Rough figures, taken from calculations and perturbed at random

- monoclinic HfO2, La_Hf-W_Hf complex: approximate HSE06 transition level above valence band (+1/0) 3.14 eV